Neural-network predictions for real and hypothetical materials (not simulated directly).

gallium in copper at 500 K by ML-r²SCAN → free energy of segregation to grain boundaries -0.23 eV
Y6Si2Ir (P-62m, hexagonal), (11-21) face by ML-r²SCAN → surface energy 1.13 J/m²